Surrogate-model predictions for possibly hypothetical materials (not simulated directly)

formula & symmetry & functional & remark & result \\
\hline
ZnS₁₋ₓTeₓ (x = 0.875)–In₀.₉₃₇₅Ga₀.₀₆₂₅As₀.₄₃₇₅P₀.₅₆₂₅ heterointerface, pseudomorphic on InP(001) & - & ML-HSE06 + spin-orbit coupling & this method failed a lab check & conduction band offset ΔEc (positive if lower in ZnS₀.₁₂₅Te₀.₈₇₅) -1.14 eV \\
Rb4Ge4O6SeS3 & R3m & ML-HSE06 & - & estimated VBM–CBM gap 3.76 eV \\
ScB₇As₈ & F4̄3m, No. 216 & ML-r2SCAN+rVV10 & - & average lattice thermal conductivity κL at 300 K without isotope scattering (Boltzmann transport equation, r2SCAN) 56 W/m-K \\
Sr₃Mg₂In₄GeO₁₃ & C2/m, No. 12 & ML-r2SCAN+U+rVV10 & - & formation energy -2.43 eV/atom \\
amorphous Se₃₄As₃₂Ge₁₈Te₁₆ & - & an ML model of a learned potential & - & mass density 4.54 g/cm^3 \\
amorphous Fe₆₃B₂₈Ga₉ & - & ML-r²SCAN & a learned potential made the glass; the modulus is about 15% above a fully relaxed glass's & elastic modulus (E) 180 GPa \\
perovskite CaSnO₃ (001) with a rhombohedral KLaO₂ (101̄4) overlayer & - & ML-r2SCAN+rVV10 & this method failed a lab check & interfacial work of separation 0.93 J m⁻² \\
Lu₈HfSnRu₂O₁₈ & P2₁/c, No. 14 & ML-r²SCAN & - & effective mass of electrons 3.6 m0 \\